ML estimates (not simulated directly):

With ML-DD-RSH-CAM, we obtain for a nitrogen-site vacancy in chalcopyrite BeGeN$_2$ (remark: further charges may be stable) a charge-state transition level (+/0) referenced to the VBM of 3.74 eV.
Calculations on FrRh(SO4)2 (P-1) with ML-DFT (r2SCAN) yield a low-frequency dielectric constant of 6.55.
Calculations on HfZrTi$_4$N$_6$ (Fddd) with ML-DFT (r2SCAN) yield a Drude plasma frequency of 6.60 eV.
Calculations on GaAs/In0.875Al0.125As on AlSb(001) with ML-HSE06 + SOC (remark: this method failed a lab check) yield a ΔE$_v$ (first layer relative to the second layer) of 0.36 eV.